Rough figures, taken from calculations and perturbed at random.

Our approximate r2SCAN+rVV10 with HSE06 band edges estimate of the Ec − EF at the interface for cubic cobalt monosilicide (110) on rhombohedral BiAlO3 (11-20) (remark: this method failed a lab check: a barrier's change between two metals on one substrate) is about 0.67 eV.
The predicted ΔEm ([0 0 1] direction) for migration of the Ge interstitial in gallia (#12, β-phase, q = +4) (remark: In r2SCAN a form with the displaced host atom further from the guest, or the host further rearranged, lies up to 0.1 eV below the lowest compact form), using approximate DFT-HSE06, is 1.2 eV.
Here the ε(+/0) − Ev for the complex formed by N replacing O and a Si antisite on the Hf site (NO–SiHf) in hafnon (hafnium(IV) silicate) is given by approximate PBE0 as 3.3 eV.
Modelling the complex formed by Al replacing Hf and Sc replacing Hf (AlHf–ScHf) in m-hafnium dioxide (remark: the host may rearrange around Al_Hf–Sc_Hf(0)) with approximate DFT-HSE06, one finds that the binding energy for Al_Hf^{0} + Sc_Hf^{0} → (Al_Hf-Sc_Hf)^{0} (energy cost of separating the pair) is 1.31 eV.
In the case of migration of the Au interstitial in hafnium dioxide (#29, polar orthorhombic, q = +3), the ΔEm ([0 0 1] direction) from approximate DFT-HSE06 is 2.1 eV.
If you need the binding energy for EF at the CBM (energy cost of separating the pair) for the complex formed by Li replacing Al and Li replacing Al (LiAl–LiAl) in wurtzite aluminium nitride (remark: Li_Al–Li_Al(-4) may not be converged; Li_Al–Li_Al can rearrange into a lower defect), approximate DFT-HSE06 gives about -2.04 eV.
For the acceptor ionization energy (0/−) for Ga on Al's site next to Y on Al's site in wurtzite AlN (P63mc) (remark: at or just beyond a band edge in HSE06), the approximate DFT-HSE06 value is about 5.71 eV.
Based on approximate DFT-HSE06, the metastable Ec − ε(2+/+) for an oxygen divacancy (VO–VO) in zircon-type ZrSiO4 is estimated at 2.5 eV.
Result for zirconium disilicide on a beryllium telluride (001) substrate (remark: this method failed a lab check: a barrier's change between two contacts on one III–V crystal; this method failed a lab check: a barrier's change between two nitrides or other such compounds on Si or Ge), approximate r2SCAN with HSE06 band edges level, EF − Ev at the interface: about 0.80 eV.
